Predictions of a model fitted to DFT for possibly hypothetical materials (not calculations)

La2Ni3IrP4 [P-4m2] by ML-DFT (r2SCAN) => ΔHf (incl. SOC) -1.06 eV atom⁻¹